Machine-learning estimates, not calculations

Formula & Space group & System & Theory & Result \\
\hline
4H-silicon carbide & - & Cl–H defect pair (Cl_i–H_i) & ML-predicted hybrid DFT (HSE06) & pairing energy for (Cl_i-H_i)[-2] formed from Cl_i[-1] + H_i[-1] (positive = bound) 0.09 eV \\
hafnia (HfO2) & Pca21 & W–O defect pair (W_Hf–O_i) & ML-estimated hybrid DFT (HSE06) & pairing energy for (W_Hf-O_i)[-1] formed from W_Hf[+1] + O_i[-2] (positive = bound) 0.71 eV \\
diamond cubic silicon & Fd-3m & Pd–F defect pair (Pd_Si–F_i) & ML-hybrid DFT (HSE06) & pairing energy for p-type limit, EF = Ev (positive = bound) 0.4 eV \\
m-zirconium dioxide & - & Na–Ti defect pair (Na_Zr–Ti_Zr) & estimated hybrid DFT (HSE06) & pairing energy for (Na_Zr-Ti_Zr)[-1] formed from Na_Zr[-1] + Ti_Zr[0] (positive = bound) 0.55 eV \\